Predictions of a model fitted to DFT (not simulated directly).

crystal, symmetry, functional, result
VFeSn2, P21, "ML-r2SCAN, quasi-harmonic to first order", αV/3 at 300 K (r2SCAN) 16.9 10⁻⁶/K
monoclinic Al8F25, #3, "ML-r2SCAN, quasi-harmonic to first order", αV/3 at 300 K (r2SCAN) 13.4 10⁻⁶/K
tetragonal ordered Hf0.5Zr0.5O2, #115, ML-r2SCAN meta-GGA, mean linear CTE at 300 K 11.7 10⁻⁶/K
tetragonal MgN2, #139, ML-r2SCAN meta-GGA, mean linear CTE at 300 K 17.8 10⁻⁶/K
tetragonal RbAl7O2N6, #119, ML-r2SCAN meta-GGA, mean linear CTE at 300 K 4.2 10⁻⁶/K
cubic TaW3, #225, ML-r2SCAN meta-GGA, mean linear CTE at 300 K 4.6 10⁻⁶/K
tetragonal FeMo, #123, ML-r2SCAN meta-GGA, mean linear CTE at 300 K 8.1 10⁻⁶/K
ScCoNiBIr, P3m1, "ML-r2SCAN, quasi-harmonic to first order", αV/3 at 300 K (r2SCAN) 8.7 10⁻⁶/K